Machine-learning estimates, not calculations

Task: estimate the ML-r²SCAN+rVV10 result for TlI (001)/RbLuSe2 (10-14).
Answer: interfacial work of separation 0.46 J/m²